Surrogate-model predictions

According to surrogate HSE06, the first-neighbour pair formed by Na at an interstitial site and interstitial Cr in silicon has a binding energy of the neutral pair of 0.3 eV.
According to ML-estimated HSE06, Se on P's site next to Ta on In's site in zinc-blende InP has a complex binding energy for total charge +1 of 0.3 eV.
At the ML-predicted HSE06 level, a complex of Re substituting for Ga and an O_i interstitial in wurtzite GaN (remark: shallow levels aren't counted) shows a transition level for +3/+2 relative to the VBM of 0.54 eV.
According to estimated HSE06, sodium substituting for hafnium next to a carbon atom at an interstitial site in monoclinic HfO2 (remark: shallow levels aren't counted) has a E(+1/-1) − E_VBM of 3.55 eV.
At the ML-predicted HSE06 level, N atom at an interstitial site [+1] in Al2O3 (θ-phase) shows a long-range migration barrier of 1.8 eV.
According to ML-predicted HSE06, S on O's site next to a vacancy of Ge in hexagonal GeO2 (remark: shallow levels aren't counted) has a thermodynamic charge transition level (+1/0) from the valence band of 2.85 eV.
At the surrogate r2SCAN level, Co_i, q = +2 in GaAs (zinc-blende) shows a diffusion barrier of 0.47 eV.
According to ML-predicted HSE06, a complex of Sb on the C site and Sc in place of one Si atom in 4H-SiC (remark: shallow levels aren't counted) has a ε(+3/+2) measured down from the conduction band edge of 3.12 eV.
According to ML-predicted HSE06, a complex of aluminum in place of one tin atom and a Ca_Sn substitution in tetragonal rutile SnO2 (remark: shallow levels aren't counted) has a transition level above valence band (0/-1) of 1.03 eV.
According to surrogate HSE06, the gallium vacancy paired with an oxygen interstitial in β-Ga2O3 has a binding energy (attraction positive) for v_Ga(-2) + O_i(0) → v_Ga–O_i(-2) of 1.55 eV.
At the ML-r2SCAN level, the W interstitial in charge state +2 in bulk 2H-MoS2 shows a migration energy of 1.25 eV.
According to estimated HSE06, Na on Ge's site next to interstitial K in diamond-cubic Ge has a binding energy, neutral complex from neutral partners of 1.55 eV.
According to estimated r2SCAN, As(i)^+3 in tetragonal ZrO2 has a migration barrier of 1.89 eV.
According to estimated HSE06, As on the N site next to an extra, interstitial C atom in cubic BN has a binding energy (positive if they attract) (As_N(0) + C_i(0) → As_N–C_i(0)) of 0.96 eV.
According to surrogate HSE06, interstitial Co as a nearest neighbour of interstitial Co in wurtzite ZnO (remark: shallow levels aren't counted) has a thermodynamic charge transition level (+2/+1) from the valence band of 2.5 eV.
According to ML-estimated HSE06, the nearest-neighbour pair of the Sb-on-Al substitution and the N interstitial in wurtzite AlN has a reaction energy gain for Sb_Al(+2) + N_i(-1) → Sb_Al–N_i(+1) of 1.73 eV.
At the ML-estimated HSE06 level, a Be atom at an interstitial site beside a Sr atom occupying an In site in bixbyite In2O3 (remark: shallow levels aren't counted) shows a position of the +2/+1 level above the VBM of 0.02 eV.
According to surrogate HSE06, a complex of As substituting for O and substitutional In on the Ti sublattice in tetragonal SrTiO3 (space group I4/mcm) (remark: shallow levels aren't counted) has a transition level above valence band (+4/+2) of 1.54 eV.
At the ML-r2SCAN level, interstitial gold diffusion in BeO (space group P63mc) (wurtzite, charge 0) shows a diffusion barrier of 0.94 eV.
According to ML-estimated HSE06, the Fe_Y substitutional defect paired with a single Ga atom replacing Y at nearest-neighbour distance in bixbyite Y2O3 (remark: shallow levels aren't counted) has a -2/-3 level, VBM-referenced of 5.23 eV.
According to ML-estimated HSE06, the nearest-neighbour pair of Mg occupying one In site and the Li-on-Ga substitution in InGaZnO4 (space group P2/m) (an ordered alloy) (remark: shallow levels aren't counted) has a transition level above valence band (0/-1) of 0.86 eV.
According to ML-HSE06, migration of interstitial F in Si2N2O (space group Cmc21) (orthorhombic, charge +1) has a hopping barrier for long-range diffusion of 1.85 eV.
At the ML-HSE06 level, a complex of substitutional Cd on the Ga sublattice and a Li_i interstitial in zinc-blende GaP shows an energy lowering upon pairing, Cd_Ga(-1) + Li_i(+1) → Cd_Ga–Li_i(0) of 0.52 eV.
At the estimated HSE06 level, a nearest-neighbor pair of a Si atom occupying an O site and Sb on the Hf site in HfZrO4 (space group Pc) (an ordered alloy) shows a complex binding energy, Sb_Hf(+1) + Si_O(+6) → Sb_Hf–Si_O(+7) of -0.72 eV.